Calculated results with some random noise added

An yttrium–vacancy defect pair (Y$_{\mathrm{Sn}}$–V$_{\mathrm{O}}$) in romarchite (tin monoxide) was studied in approximate HSE06 (remark: Y_Sn–v_O(+3) has rearranged away from the named sites; Y_Sn–v_O(+1) has rearranged away from the named sites), where its (+3/+1) defect level above the top of the valence band equals 0.01 eV. Within approximate HSE06, a carbon–hafnium defect pair (C$_{\mathrm{Al}}$–Hf$_{\mathrm{Al}}$) in alpha-alumina (space group R$\bar{3}$c, No. 167) (remark: C_Al–Hf_Al(-2) has rearranged away from the named sites; C_Al–Hf_Al(-3) has rearranged away from the named sites; the host may rearrange around C_Al–Hf_Al(-3)) is found to have a (−2/−3) defect level above the top of the valence band of 6.19 eV. Within approximate HSE06, an iron–vacancy defect pair (Fe$_{\mathrm{Ga}}$–V$_{\mathrm{N}}$) in gallium nitride (GaN) is found to have a (0/−1) defect level above the top of the valence band of 2.74 eV. Within approximate HSE06, B on Si's site next to Sc on Si's site in 4H-SiC (space group P63mc) is found to have a binding energy (B$_{\mathrm{Si}}$ (q = -1) + Sc$_{\mathrm{Si}}$ (q = 0) ⇌ (B$_{\mathrm{Si}}$–Sc$_{\mathrm{Si}}$) (q = -1), positive = bound) of 1.01 eV. Within approximate HSE06, F migration by the vacancy mechanism in ZrO2 (space group P21/c) (monoclinic, on O's site, paired with a vacancy of O, charge +3) (remark: The guest and the vacancy have formal charges of one sign, so they may repel, and be kept together only by the definition) is found to have a 2D migration barrier in the (1 0 0) plane of 1.21 eV. S on O's site next to W on Hf's site in monoclinic HfO2 (space group P21/c) was studied in approximate HSE06 (remark: some electrons of S_O–W_Hf(-3) may be the host's own; a level of S_O–W_Hf may be missing), where its (−1/−3) defect level above the top of the valence band equals 5.43 eV. Within approximate HSE06, an aluminum–lithium defect pair (Al$_{\mathrm{Ga}}$–Li$_{\mathrm{Zn}}$) in IGZO (InGaZnO$_{4}$) (space group P2/m, No. 10) (alloy in an ordered configuration) is found to have a (0/−1) defect level above the top of the valence band of 0.03 eV. Hf on Si's site next to S on O's site in α-quartz SiO2 (space group P3221) was studied in approximate HSE06 (remark: Hf_Si–S_O(+3) may not be converged; S_O(+2) may not be converged; the host may rearrange around S_O(+2)), where its binding energy (Hf$_{\mathrm{Si}}$ (q = 0) + S$_{\mathrm{O}}$ (q = +2) + h⁺ ⇌ (Hf$_{\mathrm{Si}}$–S$_{\mathrm{O}}$) (q = +3), positive = bound) equals 2.52 eV. Within approximate HSE06, an oxygen self-interstitial in monoclinic gallium oxide is found to have a (0/−2) defect level above the top of the valence band of 3 eV. Within approximate HSE06, Hf on Al's site next to S on N's site in wurtzite AlN (space group P63mc) is found to have a binding energy (Fermi level at the conduction band minimum, positive = bound) of 1.33 eV. C on As's site next to a vacancy of Al in zinc-blende AlAs (space group F-43m) was studied in approximate HSE06 (remark: C_As–v_Al(0) can rearrange into a lower defect; C_As–v_Al can rearrange into a lower defect), where its (0/−1) defect level below the bottom of the conduction band equals 2.32 eV. A carbon–vacancy defect pair (C$_{\mathrm{B}}$–V$_{\mathrm{N}}$) in boron nitride (BN) (space group F$\bar{4}$3m, No. 216) was studied in approximate HSE06 (remark: C_B–v_N can rearrange into a lower defect), where its (+2/+1) defect level below the bottom of the conduction band equals 3.02 eV. Within approximate HSE06, Y on Ti's site next to Y on Ti's site in anatase TiO2 (space group I41/amd) (remark: the host may rearrange around Y_Ti–Y_Ti(+2); the host may rearrange around Y_Ti–Y_Ti(+1)) is found to have a (+2/+1) defect level above the top of the valence band of 0.47 eV. An aluminum–nickel defect pair (Al$_{\mathrm{Si}}$–Ni$_{\mathrm{i}}$) in silicon (Si) was studied in approximate HSE06, where its binding energy (Al$_{\mathrm{Si}}$ (q = -1) + Ni$_{\mathrm{i}}$ (q = 0) ⇌ (Al$_{\mathrm{Si}}$–Ni$_{\mathrm{i}}$) (q = -1), positive = bound) equals -0.15 eV.